Estimates, from a fitted model

For each compound: ML-estimated lattice thermal conductivity [W m⁻¹ K⁻¹]; ML-estimated thermal conductivity [W/(m K)]
La0.8455Gd0.0445Fe4Sb12.02 1.4, 1.81
Sn2Bi6As2Rh2S17 1.0, 0.70
GaGe0.94Si0.06Te3 1.2, 0.96
Na2Sb8Se3 0.68, 0.96
Co0.71Ni0.29Sb3 (cobalt nickel antimonide) 4.9, 5.1
NbAlSn 4.7, 7.5
Pt0.873Co0.097Se2 9, 2.88
Y3TiAu5 intermetallic 2.0, 6.4
LiYSe2 (lithium yttrium selenide) 2.4, 2.56
Yb2S2.46Se0.54 3.5, 2.09
DyFe2Ni3As12P 3.8, 2.55
BiAgO2 (bismuth silver oxide) 3.2, 1.75
AlSe (aluminum monoselenide) 15, 14.3
MgTi(PdSb)2 3.2, 2.82
GeSbTe3 0.75, 0.69
CdSnSb2 (cadmium tin antimonide) 2.7, 3.41
Pr0.75Dy0.25Co1.8As2 (praseodymium dysprosium cobalt arsenide) 4.0, 9.1
OAuSe 2.4, 2.21
MgGa2RuSb2 (magnesium gallium ruthenium antimonide) 2.5, 2.72
Cu3As0.8Sb0.2S4 2.9, 2.69
Al3Ni 4.6, 46.3
Be3Zn4Cu2SnTe10 4.1, 2.65
K2Al3CuSe6 (potassium aluminum copper selenide) 1.2, 0.82
CoSi0.93P0.07 7.8, 5.8